Properties predicted by machine learning for known or invented materials (not calculations):

We ran ML-r2SCAN+rVV10 with HSE06 band edges on Al4CO4(010) (Cmc2_1) with a Zn2SnO4(100) (Imma) [spinel (110)] overlayer and found that its CBO (Zn2SnO4 relative to Al4CO4) is -2.32 eV.